# Predictions of a model fitted to DFT for materials that may not exist (not calculations)

ML-r²SCAN run on Si4 Sn5 (P41212, No. 92) finished: elastic stiffness C44 = 37.8 GPa
ML-r²SCAN run on Al1 Mn4 V5 (P4/mmm, No. 123) finished: elastic stiffness C44 = 89.4 GPa
ML-r2SCAN+rVV10 run on Au3 Cu5 K2 S8 Se12 (P2/c, No. 13) finished: elastic stiffness C44 = 13.5 GPa
ML-r²SCAN run on Ag6 Ga1 Ge3 Mg3 Zn2 (I4/mmm, No. 139) finished: elastic stiffness C44 = 25.4 GPa
ML-r²SCAN run on Cu2 Ga2 Mg1 Rh1 (Cmmm, No. 65) finished: elastic stiffness C44 = 56.5 GPa
ML-r2SCAN+rVV10 run on Al1 Bi2 Ga1 (I-42d, No. 122) finished: elastic stiffness C44 = 30.9 GPa
ML-r²SCAN run on Fe2Ga3Zn (P4/mmm) finished: elastic stiffness C44 = 58.5 GPa
ML-r²SCAN run on Al4 Cu1 Ni1 (P4/mmm, No. 123) finished: elastic stiffness C44 = 79.3 GPa
ML-r²SCAN run on K2Ra2B10O17(OH)2 (C2) finished: elastic stiffness C44 = 24.4 GPa
ML-r²SCAN run on Co2 Ru1 V5 (P-4m2, No. 115) finished: elastic stiffness C44 = 96.5 GPa
ML-r²SCAN run on Mn1 Ti5 (P4/mmm, No. 123) finished: elastic stiffness C44 = 57.9 GPa
ML-r²SCAN run on Mg1 Rh3 Sc2 (Cmmm, No. 65) finished: elastic stiffness C44 = 66.3 GPa
ML-r²SCAN run on Au2 Ba2 Mn1 Ni2 Pt2 (P4/mmm, No. 123) finished: elastic stiffness C44 = 28.7 GPa
ML-r²SCAN run on In1 Ni2 Sr1 (R-3m, No. 166) finished: elastic stiffness C44 = 16.5 GPa
ML-r²SCAN run on BaSb2Ga2In2 (Immm) finished: elastic stiffness C44 = 20.0 GPa
ML-r2SCAN+rVV10 run on Zn3BeS4 (P-43m) finished: elastic stiffness C44 = 57.2 GPa